These calculated values have been blurred a little, so none is exact

compound; symmetry; system; method; remark; result
cubic diamond (C); -; sulfur substitutional neighboring a nitrogen substitutional; approximate HSE06; N_C–S_C(-1) has rearranged away from the named sites; Eb for N_C′ + S_C× -> (N_C-S_C)′ (positive means attraction) 3.13 eV
zinc-blende GaP; F-43m; N on P's site next to interstitial H; approximate HSE06; -; Eb for neutral pair from neutral constituents (positive means attraction) 1.26 eV
monoclinic ZrO2; -; silicon incorporated on the zirconium sublattice neighboring hafnium incorporated on the zirconium sublattice; approximate HSE06; -; Eb for Hf_Zr× + Si_Zr• -> (Hf_Zr-Si_Zr)• (positive means attraction) -0.03 eV
diamond cubic Si; Fd-3m; Pt on Si's site next to interstitial Na; approximate HSE06; -; Eb for Pt_Si′ + Na_i• + e⁻ -> (Pt_Si-Na_i)′ (positive means attraction) 0.8 eV
low quartz (SiO2); -; copper interstitial defect neighboring zirconium incorporated on the silicon sublattice; approximate HSE06; -; Eb for neutral pair from neutral constituents (positive means attraction) 0.55 eV
4H-SiC; -; oxygen interstitial defect neighboring a hydrogen interstitial defect; approximate HSE06; -; Eb for H_i′ + O_i× -> (H_i-O_i)′ (positive means attraction) 0.56 eV
Ge-I; -; oxygen interstitial defect neighboring a sulfur substitutional; approximate HSE06; -; Eb for S_Ge• + O_i× -> (S_Ge-O_i)• (positive means attraction) 0.44 eV
β-Si3N4; P63/m; phosphorus incorporated on the silicon sublattice neighboring magnesium incorporated on the silicon sublattice; approximate HSE06; -; Eb for Mg_Si′′ + P_Si′ -> (Mg_Si-P_Si)′′′ (positive means attraction) -0.56 eV
alpha-GaN; -; sulfur incorporated on the nitrogen sublattice neighboring magnesium incorporated on the gallium sublattice; approximate HSE06; -; Eb for Fermi level in the middle of the gap (positive means attraction) 0.81 eV
cuprite (Cu2O); -; hydrogen interstitial defect neighboring chlorine incorporated on the oxygen sublattice; approximate HSE06; -; Eb for Cl_O• + H_i× -> (Cl_O-H_i)• (positive means attraction) 0.45 eV
zinc-blende InP; F-43m; Be on In's site next to N on P's site; approximate HSE06; -; Eb for Be_In′ + N_P× -> (Be_In-N_P)′ (positive means attraction) -0.2 eV
rhombohedral AlLaO3; R-3c; oxygen vacancy neighboring hafnium incorporated on the aluminum sublattice; approximate HSE06; -; Eb for Fermi level at the valence band maximum (positive means attraction) -1.15 eV
monoclinic HfO2; -; nitrogen interstitial defect neighboring titanium incorporated on the hafnium sublattice; approximate HSE06; "Ti_Hf–N_i can rearrange into a lower defect; N_i can rearrange into a lower defect"; Eb for Ti_Hf× + N_i• -> (Ti_Hf-N_i)• (positive means attraction) 0.76 eV
HfSiO4; I41/amd; Ti on Hf's site next to a vacancy of Hf; approximate HSE06; "the host may rearrange around Ti_Hf–v_Hf(+1); the host may rearrange around v_Hf(+1)"; Eb for Ti_Hf× + V_Hf• -> (Ti_Hf-V_Hf)• (positive means attraction) 0.58 eV
quartz-type GeO2; -; phosphorus incorporated on the germanium sublattice neighboring fluorine incorporated on the oxygen sublattice; approximate HSE06; F_O–P_Ge(0) has rearranged away from the named sites; Eb for F_O′ + P_Ge• -> (F_O-P_Ge)× (positive means attraction) 0.45 eV
zinc-blende GaAs; -; boron incorporated on the gallium sublattice neighboring boron incorporated on the gallium sublattice; approximate HSE06; -; Eb for neutral pair from neutral constituents (positive means attraction) 0.33 eV
cubic Sc2O3; Ia-3; fluorine incorporated on the oxygen sublattice neighboring aluminum incorporated on the scandium sublattice; approximate HSE06; -; Eb for Al_Sc× + F_O× -> (Al_Sc-F_O)× (positive means attraction) 0.23 eV
beta-Ga2O3; -; oxygen divacancy; approximate HSE06; -; Eb for neutral pair from neutral constituents (positive means attraction) 0.46 eV
monoclinic ZnGaInO4; P2/m; oxygen–indium divacancy, ordered alloy phase; approximate HSE06; "the host may rearrange around v_In–v_O(+2); a lower state of v_In–v_O(+2) may be missing; the host may rearrange around v_In(0)"; Eb for V_In× + V_O•• -> (V_In-V_O)•• (positive means attraction) 1.25 eV
α-Al2O3; -; aluminum vacancy neighboring carbon incorporated on the aluminum sublattice; approximate HSE06; "C_Al–v_Al(-3) may not be converged; v_Al can rearrange into a lower defect"; Eb for C_Al× + V_Al′′′ -> (C_Al-V_Al)′′′ (positive means attraction) 1.02 eV
hexagonal La2O3; P-3m1; Zr on La's site next to a vacancy of O; approximate HSE06; a level of v_O(-1) may be missing; Eb for Zr_La′ + V_O′ -> (Zr_La-V_O)′′ (positive means attraction) 0.35 eV
2H-WS2; P63/mmc; O on S's site next to interstitial H; approximate HSE06; -; Eb for neutral pair from neutral constituents (positive means attraction) 0.31 eV
bromellite (BeO); -; oxygen divacancy; approximate HSE06; -; Eb for V_O′′ + V_O× -> (V_O-V_O)′′ (positive means attraction) 1.15 eV
wurtzite ZnO; P63mc; zinc vacancy neighboring indium incorporated on the zinc sublattice; approximate HSE06; -; Eb for In_Zn• + V_Zn× -> (In_Zn-V_Zn)• (positive means attraction) 0.07 eV